Values estimated by a neural network for possibly hypothetical materials:

At the ML-r2SCAN level, Ba₅CaTe₆(100) surface (C2/m) shows a surface energy σ of 0.31 J/m^2.
According to ML-r2SCAN, Rb₃La₂AuS₄(011̄) surface (P1) has a surface energy σ of 0.31 J/m^2.
At the ML-PBEsol level, ordered Zr₀.₅Ti₀.₅Mn₂(111) surface (F4̄3m) shows a surface energy σ of 3.00 J/m^2.
At the ML-r2SCAN level, Sc₄InN₃(101̄0) surface (P6₃/mmc) shows a surface energy σ of 1.50 J/m^2.
According to ML-r2SCAN, Sr₂YO₅(010) surface (P2₁2₁2) has a surface energy σ of 0.75 J/m^2.
According to ML-r2SCAN, Hf₂TaO₂(0001) surface (P3̄m1) has a surface energy σ of 1.03 J/m^2.
At the ML-r2SCAN level, KTlIn₂Ta₃TeO₁₂(010) surface (P1̄) shows a surface energy σ of 0.65 J/m^2.
According to ML-r2SCAN, VTc₄Si₃(110) surface (I4/mcm) has a surface energy σ of 2.33 J/m^2.
According to ML-r2SCAN, CuHgSnPSe₂(110) surface (C222₁) has a surface energy σ of 0.33 J/m^2.
At the ML-r2SCAN level, YLu₄Si₃Ni₃I₂(112̄0) surface (R3m) shows a surface energy σ of 1.09 J/m^2.
At the ML-r2SCAN level, Sc₂CuAs(201) surface (Pmmn) shows a surface energy σ of 1.08 J/m^2.
At the ML-r2SCAN level, MnAu₆Zn(101̄2) surface (P6/mmm) shows a surface energy σ of 0.98 J/m^2.
According to ML-r2SCAN+U, Ni₃TiO₅(112) surface (P2₁/c) has a surface energy σ of 1.44 J/m^2.
According to ML-r2SCAN, NbNi₉Ga₂(001) surface (P4/mmm) has a surface energy σ of 2.25 J/m^2.
According to ML-r2SCAN, Mg₂Ag₃Ga₂(011) surface (Immm) has a surface energy σ of 0.84 J/m^2.
According to ML-r2SCAN, the (001) surface of LuBe4C2N (P21/m) has a surface energy σ of 1.56 J/m^2.
At the ML-r2SCAN level, ZrTiInN(0001) surface (P3̄m1) shows a surface energy σ of 1.83 J/m^2.
According to ML-r2SCAN, Mn₅Bi₆O₈Br₁₂(121) surface (Immm) has a surface energy σ of 0.30 J/m^2.
At the ML-r2SCAN+U+rVV10 level, MnBi₂O₄(111) surface (Fd3̄m) shows a surface energy σ of 0.53 J/m^2.
According to ML-r2SCAN, the (40-3) surface of Pd7Mn2Nb2 (C2/m) has a surface energy σ of 1.76 J/m^2.
According to ML-r2SCAN, Bi₂Cu(SO₃)₄(100) surface (P2₁/c) has a surface energy σ of 0.29 J/m^2.
According to ML-r2SCAN, Sr(PF₆)Cl(011̄8) surface (R3m) has a surface energy σ of 0.20 J/m^2.
According to ML-r2SCAN, V₄W₃Al(100) surface (Im3̄m) has a surface energy σ of 3.04 J/m^2.
According to ML-r2SCAN+rVV10, Ba₃Al₂HgBi₂Se₁₀(010) surface (Cmc2₁) has a surface energy σ of 0.49 J/m^2.